Estimates, from a fitted model

Columns: ML-estimated characteristic Debye temperature [K]; ML-estimated thermal conductivity k [W/m·K]; ML-estimated highest phonon frequency [cm⁻¹]; ML-estimated modulus of rigidity [GPa]
Zr2Pd0.59Fe0.41 218, 6.9, 212, 26.4
Lu$_{5}$Co$_{4}$B$_{10}$ 502, 9.3, 746, 124
C$_{0.9}$Si$_{0.1}$ 1760, 484, 1312, 400
BInMo 416, 27.3, 651, 97
Sr$_{2}$CuTe$_{0.15}$W$_{0.85}$O$_{6}$ 365, 2.39, 853, 57
Sr$_{2}$CuTe$_{0.35}$W$_{0.65}$O$_{6}$ 382, 2.18, 839, 57
Dy$_{3}$PdRh$_{2}$ 225, 51, 166, 33.2
Nb0.92Zr0.08 253, 23.4, 226, 32.0
Ta$_{2}$V$_{3.02}$Si$_{0.98}$ 407, 13.4, 423, 102
CuIr2Te3.9S0.1 160, 3.42, 242, 24.9
trigonal Ti$_{0.3}$Si$_{0.7}$Se$_{2}$ (P-3m1) 178, 2.13, 519, 11.2
cubic InAs$_{0.82}$Sb$_{0.18}$ (F-43m) 236, 7.8, 220, 27.2
BeSnAs$_{2}$ 347, 11.1, 548, 43.4
NaGa$_{0.89}$Al$_{0.11}$Ge 249, 2.12, 312, 19.8
Ta$_{3}$N 327, 18.3, 618, 122
Mn$_{0.42}$Cd$_{0.58}$Se 186, 2.22, 216, 15.0
YGa5Os 338, 20.7, 263, 59
BaYbPb 141, 0.95, 131, 17.7
Ag3Sn5P6 246, 1.63, 320, 30.9
LaSb$_{12}$Os$_{3.94}$Rh$_{0.06}$ 271, 2.29, 224, 59
SrCoSi 273, 20.8, 377, 28.3
cubic Na$_{2}$Ga$_{3}$Si (P4$_{3}$32) 272, 2.95, 349, 18.4
Er$_{2}$SiS$_{3}$Te$_{2}$ 218, 1.17, 501, 23.9
LaPdB 247, 11.9, 619, 34.7